NbN on In2AsP(001) by ML-r²SCAN with HSE06 band edges (remark: this method failed a lab check) → n-type Schottky barrier 0.00 eV
molybdenum ditelluride monolayer/zinc (10-10) interface by ML-r²SCAN+rVV10 with HSE06 band edges (remark: this method failed a lab check) → n-type Schottky barrier 0.61 eV
Ru9Sr3Rh32Al14 in R3m by ML-r2SCAN meta-GGA → predicted VBM–CBM gap 0.00 eV
CoO in P6_3mc, interstitial Co, defect formation energy minimized over growth conditions by ML-r²SCAN with HSE06 band edges (remark: further charges may be stable) → midgap formation energy 2.69 eV
KTlCa2O4 in I4/mmm by ML-r²SCAN+rVV10 → predicted VBM–CBM gap 1.18 eV
Mn2C3NF24(101) slab in Pca2_1 by ML-r²SCAN+U+rVV10 → E_surf 0.14 J/m2
amorphous Sb49La42Mg9 oxide by ML-r2SCAN meta-GGA (remark: a learned potential made the glass) → ΔEf -2.63 eV per atom
La4AsP2F in P2/m by ML-r2SCAN meta-GGA → intraband plasma frequency 3.42 eV